ML-r²SCAN gives triclinic Y<sub>23</sub>FeAlSi<sub>7</sub>(100) [P1] a γ<sub>surf</sub> of 1.13 J/m^2.
ML-r2SCAN with HSE06 band edges gives P<sub>Se</sub> in monoclinic GeIrSe [P2<sub>1</sub>] (remark: further charges may be stable) a (0/−1) charge transition level above the VBM of 0.02 eV.
ML-r²SCAN predicts that Fe3Pt on GaAs(001) has an interfacial energy of 1.80 J/m^2.
ML-r²SCAN gives the interchange of one Fe atom and one V atom in tetragonal V<sub>3</sub>Fe<sub>5</sub> [I4/mmm] (charge: 0) a formation energy of a pair of neighbouring anti-site defects of -0.04 eV.